Surrogate-model predictions

crystal  method  work of separation W_sep [J/m^2]
orthorhombic MgTi2O5(110) on tetragonal Ba2OTe(001)  estimated r2SCAN+rVV10  0.79
Fm-3m VN(100) on I4/mcm CoSn2(101)  estimated r2SCAN+rVV10  0.96
Fm-3m Ca(100) on Fm-3m ThSe(100)  estimated r2SCAN+rVV10  0.75
cubic LaRu2(110) on orthorhombic ScGe(010)  estimated r2SCAN+rVV10  2.86